Surrogate-model predictions

P2<sub>1</sub>3 RuSi(110) deposited on Ibam Ba<sub>2</sub>ZnAs<sub>2</sub>(010) was studied in ML-estimated r2SCAN+rVV10, where its work of separation equals 1.16 J/m². Within ML-estimated r2SCAN+rVV10, P4/mmm FePt(001) deposited on F-43m GaP(110) (remark: this method failed a lab check: work of separation) is found to have a work of separation of 3.2 J/m². Within ML-estimated r2SCAN+rVV10, Pnma Nb<sub>2</sub>C(100) deposited on P6<sub>3</sub>/mmc AlTi<sub>4</sub>N<sub>3</sub>(0001) is found to have a work of separation of 3.62 J/m². Fm-3m Ag(111) deposited on C2/c BiVO<sub>4</sub>(110) was studied in ML-estimated r2SCAN+rVV10 (remark: this method failed a lab check: work of separation), where its work of separation equals 0.68 J/m². Pm-3m ScF<sub>3</sub>(100) deposited on Pm-3m SrTiO<sub>3</sub>(100) was studied in ML-estimated r2SCAN+rVV10, where its work of separation equals 0.64 J/m². Within ML-estimated r2SCAN+rVV10, I4/mmm ZrAl<sub>3</sub>(001) deposited on I-42d ZnSiAs<sub>2</sub>(100) (remark: this method failed a lab check: work of separation) is found to have a work of separation of 1.48 J/m². Within ML-estimated r2SCAN+rVV10, Pm-3m LuPd(110) deposited on P6<sub>3</sub>mc CdBr<sub>2</sub>(0001) [4H polytype] (remark: this method failed a lab check: work of separation) is found to have a work of separation of 0.59 J/m². I4<sub>1</sub>/amd YSi<sub>2</sub>(001) deposited on P-4m2 InGaSb<sub>2</sub>(001) [zincblende (100)] was studied in ML-estimated r2SCAN+rVV10 (remark: this method failed a lab check: work of separation), where its work of separation equals 0.94 J/m². P-6m2 NbN(10-10) deposited on Fm-3m Ca(111) was studied in ML-estimated r2SCAN+rVV10, where its work of separation equals 2.4 J/m². P2<sub>1</sub>3 CoSi(110) deposited on F-43m BeSe(110) was studied in ML-estimated r2SCAN+rVV10 (remark: this method failed a lab check: work of separation), where its work of separation equals 0.49 J/m². Within ML-estimated r2SCAN+rVV10, R-3m NaYS<sub>2</sub>(0001) deposited on Cmcm CaSO<sub>4</sub>(100) is found to have a work of separation of 0.37 J/m². P-3m1 Zr<sub>5</sub>Te<sub>6</sub>(10-10) deposited on I4<sub>1</sub>/amd YPO<sub>4</sub>(100) was studied in ML-estimated r2SCAN+rVV10 (remark: this method failed a lab check: work of separation), where its work of separation equals 0.53 J/m².